Estimates, from a fitted model

Columns: ML-estimated formation energy [eV/atom]; ML-estimated tensile modulus [gigapascals]; ML-estimated melting temperature [K]; ML-estimated bulk modulus B [GPa]; ML-estimated highest phonon frequency [cm⁻¹]
Al4Nd3Ba2Cl3O11 is -3.4 140 1820 94 776
MnN0.96Cl0.04 is -0.45 240 1677 158 564
BiSeBr0.05I0.95 is -0.36 28 825 22.5 189
Ni(InO2)2 is -1.7 160 2030 178 657
ScLi (Pm-3m) is 0.03 37 973 35.0 293
NbFe1.392Se0.04Te2.96 is -0.35 56 1243 38.7 267
SnAg2Cl4 is -0.8 17 527 23.4 239
MnH2SeO5 is -1.2 53 722 37.6 2419